At the ML-r²SCAN with HSE06 band edges level, an arsenic self-interstitial (Asᵢ) in La₂Al₂InAs₅ (R3, no. 146) (remark: further charges may be stable) shows a charge-state transition level (+/0) referenced to the VBM of 0.46 eV.
At the ML-r2SCAN level, K₃LiBe₂F₈ (P2₁/c, no. 14) shows an ε(0) of 6.50.
At the ML-r²SCAN+rVV10 with HSE06 band edges level, PtTe₂ monolayer on an Au (111) electrode (remark: this method failed a lab check) shows an E_c − E_F at the interface of 0.74 eV.
At the ML-HSE06 + spin-orbit coupling level, In0.9375Ga0.0625As/InP on In0.25Al0.75Sb(001) (remark: this method failed a lab check) shows a valence band offset ΔE_v (positive if lower in InP) of 0.21 eV.
At the ML-r2SCAN level, BaGa₂Si₂O₈ (C2/c, no. 15) (at 300 K) shows a k_L (no isotope scattering) of 1.33 W/mK.
At the ML-r2SCAN level, RaRhRuO6 (P312) (at 300 K) shows a k_L (no isotope scattering) of 5.4 W/mK.
At the ML-r²SCAN+U level, Al₁₀O₁₁F₉ (P1, no. 1) shows a hole effective mass of 6.1 m_0.
At the ML-r²SCAN with HSE06's shift level, melt-quenched amorphous Zr–Bi–O–N (23.4 at.% Zr, 20.7 at.% Bi, 11.7 at.% O and 44.1 at.% N) (remark: a learned potential made the glass; this method failed a lab check) shows an estimated Tauc optical gap of 2.26 eV.
According to ML-r2SCAN, MgNi₂As (P6₃/mmc, no. 194) has a resistivity ρ at 300 K of 14.2 micro-ohm cm.
According to ML-r²SCAN+rVV10 with HSE06 band edges, the Ca-terminated CaZrO₃ (010) (orthorhombic perovskite type)–CoAl (110) interface has an E_c − E_F at the interface of 1.86 eV.
At the ML model of the study of a defect (r²SCAN, against HSE06's band edges, with one trapped carrier's self-interaction removed) level, indium at the magnesium position (In_Mg) in Mg₃ZnO₄ (Pmmm, no. 47) (remark: further charges may be stable) shows an E_f(defect) at E_F = (E_V + E_C)/2 for the most favorable chemical potentials of 0.60 eV.
According to an ML model of a dielectric-dependent hybrid + spin-orbit coupling, Ba0.5Sr0.5ZrO3/CaSnO3 on KNbO3(001) (remark: this method failed a lab check) has a conduction band offset ΔE_c (positive if lower in Ba₀.₅Sr₀.₅ZrO₃) of -1.05 eV.
At the ML model of a learned potential level, amorphous Sb9Se84S7 shows a mass per unit volume of 4.21 g/cm3.
At the ML-r2SCAN level, La₂ZnSi (Imm2, no. 44) shows a ħω_p of 2.47 eV.
At the ML-r²SCAN+rVV10 level, monoclinic NiPS₃ (001) on top of trigonal Pd₃P₂S₈ (0001) (remark: this method failed a lab check) shows a W_sep of 0.17 J m-2.
At the ML-r2SCAN level, crystalline W₃Pt/Al₂O₃, with 2 interfacial O atoms per nm² (remark: a learned potential made the glass; this method failed a lab check) shows an effective work function (EWF) of 4.55 eV.